These calculated values have been blurred a little, so none is exact

α-alumina [R-3c], pair made of substitutional C on the O site and substitutional Mg on the Al site (C_O–Mg_Al)
functional: approximate HSE
binding energy (positive if they attract) (C_O(+1) + Mg_Al(-1) → C_O–Mg_Al(0)): 0.25 eV

wurtzite GaN [P63mc], Be on Ga's site next to In on Ga's site
functional: approximate HSE
binding energy (positive if they attract) (Be_Ga(-1) + In_Ga(0) → Be_Ga–In_Ga(-1)): 0.39 eV

monoclinic HfO2 [P21/c], Si on Hf's site next to Sr on Hf's site
functional: approximate HSE
remark: the host may rearrange around Si_Hf–Sr_Hf(+1); a lower state of Si_Hf–Sr_Hf(+1) may be missing; the host may rearrange around Sr_Hf(0)
binding energy (positive if they attract) (Si_Hf(+1) + Sr_Hf(0) → Si_Hf–Sr_Hf(+1)): 0.93 eV

alpha-quartz silica, pair made of substitutional Sn on the Si site and the K interstitial (Sn_Si–K_i)
functional: approximate HSE
binding energy (positive if they attract) (Fermi level at mid-gap): 0.33 eV

wurtzite aluminum nitride, pair made of substitutional Ti on the Al site and substitutional Zr on the Al site (Ti_Al–Zr_Al)
functional: approximate HSE
binding energy (positive if they attract) (Ti_Al(+1) + Zr_Al(+1) → Ti_Al–Zr_Al(+2)): -0.7 eV

c-silicon, pair made of Te at a substitutional site and Te at a substitutional site (Te_Si–Te_Si)
functional: approximate HSE
binding energy (positive if they attract) (Te_Si(0) + Te_Si(+1) → Te_Si–Te_Si(+1)): 1.38 eV

4H-silicon carbide, pair made of substitutional As on the Si site and substitutional N on the C site (As_Si–N_C)
functional: approximate HSE
binding energy (positive if they attract) (As_Si(+1) + N_C(+1) + 2 e⁻ → As_Si–N_C(0)): 1.58 eV

beta-Ga2O3 [C2/m], F on O's site next to Sn on Ga's site
functional: approximate HSE
binding energy (positive if they attract) (F_O(+1) + Sn_Ga(+1) + 2 e⁻ → F_O–Sn_Ga(0)): -0.18 eV